ML-r2SCAN predicts that PoO_x-inserted amorphous SiO2/HfO2 at a cation dose of 3.6×10¹⁴ cm⁻² (remark: a learned potential made the glass; this method failed a lab check; the HfO2 is largely crystalline) has a threshold shift of -0.844 V.
ML-r2SCAN predicts that CaFe3C (Pm-3m) has a predicted band gap of 0.00 eV.
ML-r2SCAN gives a dilute Cu impurity in manganese metal (I-43m) a heat of solution from its element of -0.11 eV.
ML-r²SCAN+rVV10 with HSE06 band edges gives the cubic zinc sulfide (110)/gallium arsenide (110) heterojunction a valence offset (film less substrate) of -1.57 eV.
ML-r²SCAN+rVV10 gives the (101) NbVO4F2 surface (P1) (from the bulk band edges) an ionization potential of 9.29 eV.
ML-r²SCAN+rVV10 gives amorphous Ta78B22 oxide (remark: a learned potential made the glass) a formation energy of -2.91 eV/atom.
ML-r²SCAN+rVV10 predicts that the (701) CuHgBe2AlTe5 surface (C222) (from the bulk band edges) has an ionization potential of 5.03 eV.
ML-r²SCANh predicts that ErBiO3 (P63cm) has an electronic permittivity of 4.61.
ML-r²SCAN+rVV10 gives glassy In0.39Al0.25Zn0.2Sn0.16O1.48 (remark: a learned potential made the glass) a density of 5.80 g/cm³.
ML-r²SCAN+rVV10 predicts that amorphous Si77Na23 oxide (remark: a learned potential made the glass) has a Young's modulus of 57 GPa.
ML-r²SCAN with HSE06 band edges predicts that c-BN(001) covered by yttrium antimonide (remark: this method failed a lab check) has an electron barrier of 3.61 eV.
ML-r²SCAN+rVV10 with HSE06 band edges predicts that Os(0001) on TeO2(100) (paratellurite structure) has an electron barrier of 2.25 eV.